Read every value below as a machine-learned estimate of what the stated method would give, not as a calculation or measurement. Some random noise has been added.

The ML-estimated DFT (r2SCAN) relaxed work of separation (cost per unit area of detaching the film, with the impurity on the more favourable face) for the Au(111)/TiSi(001) (FeB type) junction incorporating H at an areal density of 4.2 nm^-2 (remark: not checked against measurements) is 1.65 J/m^2.
The ML-estimated DFT (r2SCAN) functional places the segregation energy per atom (most stable interface position minus a position inside the semiconductor) for an extra Sc atom between lattice sites located at the Si(100)/SnO2 boundary (remark: an idealized interface; a learned potential made the glass) at -5.1 eV.
Within the ML-estimated hybrid DFT (HSE06) approximation, the pairing energy (positive = bound) for neutral pair from neutral constituents for a complex of Sr substituting for Ge and Co substituting for Si in zinc blende Si₀.₅Ge₀.₅ (F4̄3m, no. 216, ordered alloy) takes the value 1.9 eV.
Modelling the interface between Ag(111) and Ti5Si3(10-10) (Mn5Si3 type) containing 9.9 Cl atoms per square nanometre (remark: this method has passed no lab check, and failed one on pairs that react) with ML-estimated r2SCAN+rVV10, one finds that the work of adhesion (energy per area to part the interface into relaxed surfaces, leaving the impurity where the energy is lower) is about 0.7 J/m^2.
We report the ML-estimated hybrid DFT (HSE06) overall binding energy for a vacancy with one C and three B on neighbouring lattice sites in α-germanium (remark: all defects neutral) as 0.20 eV.
When a complex of platinum on the zirconium site and an interstitial titanium atom in monoclinic zirconium oxide (No. 14) is treated with ML-estimated hybrid DFT (HSE06), the pairing energy for neutral pair from neutral constituents (energy cost of separating the pair) is 6.4 eV.
The table lists the ML-estimated r2SCAN+rVV10 film-substrate work of separation (including relaxation, with the impurity remaining on the surface where it is more stable) for MoB(110) (α-MoB type) coated with Ce(111), with O at 1/2 monolayer coverage at the boundary (remark: this method has passed no lab check, and failed one on pairs that react) as 2.00 J/m^2.
For reference, the ML-estimated r2SCAN+rVV10 work of separation after relaxation for the Tl(0001)/Zr-terminated Zr2SnC(0001) (211 MAX type) boundary decorated with O at an areal density of 11.7 nm^-2 (remark: this method has passed no lab check, and failed one on pairs that react) is 0.8 J/m^2.
